# Neural-network predictions for real and hypothetical materials

formula & symmetry & theory & mean interband ε2 from 800 to 2500 nm \\
\hline
CuPtTiGe2 & I-4m2 & ML-r2SCAN meta-GGA & 35.1 \\
Ca3SeCu & Pmmn & ML-r2SCAN meta-GGA & 21.0 \\